ML-r²SCAN+rVV10 gives Al2ZrSiTe7 (P-1, No. 2) a vibrational free energy (100 K) of 21 meV/atom. ML-DFT-r2SCAN predicts that TaMgYSrO6 (Pc, No. 7) has a Debye temperature of 525 K. ML-DFT-r2SCAN predicts that strontium scandium iridium oxide (Sr3ScIrO6) (R-3c, No. 167) has a predicted least direct gap slope with log volume of -2.0 eV. ML-r²SCAN+rVV10 predicts that Sn12Te2Se15 (R-3m, No. 166) has a transverse sound speed of 1.6 km/s. ML-r²SCAN+U shifted to the HSE06 gap predicts that potassium strontium manganese bromide (KSrMnBr5) (C2/c, No. 15) has an onset of direct absorption at 10 per μm of 5.9 eV. ML-DFT-r2SCAN gives strontium magnesium niobium oxide (Sr3MgNb2O9) (C2, No. 5) a cohesive energy of 6.2 eV/atom. ML-DFT-r2SCAN gives Co–Zr–W glass (73 at.% Co, 14 at.% Zr and 13 at.% W) (remark: a learned potential made the glass) a mean bond length of 2.65 Å. ML-r²SCAN with HSE06 band edges gives the tetraberyllium boride–zinc oxide (0001) interface (remark: this method failed a lab check) a hole barrier of 3.2 eV. ML-r²SCAN + SOC gives cesium potassium thallium chloride (CsK2TlCl4) (R3m, No. 160) a valence spin splitting of 1.4 meV. ML-r²SCAN+rVV10 predicts that GaGeBr3 (Cmcm) (at 300 K) has a lattice thermal conductivity in 100 nm grains of 0.6 W/(m K). ML-DFT-r2SCAN gives ordered Mg0.5Hg0.5F2 (P1, No. 1) a vibrational free energy (1000 K) of -308 meV/atom. ML-r²SCAN+rVV10 shifted to the HSE06 gap gives C8H6BrNS (P212121) an onset of direct absorption at 10 per μm of 4.1 eV. ML-r²SCAN+rVV10 shifted to the HSE06 gap gives Tl10Rb5S9Br5O6 (P21/m, No. 11) a direct absorption at 589 nm of 1 per μm. ML-DFT-PBEsol gives Cu22SnSb8 (C2/m) a volume of 15 Å³ per atom. ML-r²SCAN shifted to the HSE06 gap + SOC predicts that ordered Mg2Sn0.75Si0.25 (Pm-3m, No. 221) has a predicted onset above band gap of 1.33 eV. ML-DFT-r2SCAN predicts that NpRu2Ti2 intermetallic (I4/mmm, No. 139) has a Debye temperature of 275 K.